Calculated results with some random noise added

Within approximate HSE06, S on O's site next to a vacancy of O in beta-Ga2O3 (space group C2/m) (remark: S_O–v_O(+6) may not be converged; the host may rearrange around S_O–v_O(+6); S_O(+4) may not be converged; the host may rearrange around S_O(+4)) is found to have an association energy for S_O(+4) + v_O(+2) → S_O–v_O(+6) of -1.83 eV.
A complex of an extra Li atom between lattice sites and substitutional Zn on the Ga site at nearest-neighbour separation in wurtzite GaN was studied in approximate HSE06, where its binding energy (positive if they attract) (Fermi level at mid-gap) equals 0.63 eV.
Titanium replacing a hafnium atom beside magnesium replacing a hafnium atom in HfO2 (space group Pca21) was studied in approximate HSE06, where its charge-conserving binding energy for Mg_Hf(-2) + Ti_Hf(0) → Mg_Hf–Ti_Hf(-2) equals 0.33 eV.
Phosphorus replacing a silicon atom paired with interstitial oxygen in diamond cubic Si (space group Fd-3m) was studied in approximate HSE06, where its binding energy for E_F pinned at the conduction band's bottom equals 0.4 eV.
A complex of the Zn_Al substitutional defect and a vacancy left by a missing Al atom at nearest-neighbour separation in wurtzite AlN was studied in approximate HSE06 (remark: Zn_Al–v_Al(-4) may not be converged; Zn_Al–v_Al can rearrange into a lower defect; v_Al can rearrange into a lower defect), where its energy released by the reaction Zn_Al(-1) + v_Al(-3) → Zn_Al–v_Al(-4) equals -1.43 eV.
Within approximate HSE06, one Ta atom in place of a host Zr atom immediately neighbouring one Si atom in place of a host Zr atom in monoclinic ZrO2 is found to have a complex binding energy for total charge -1 of 0.35 eV.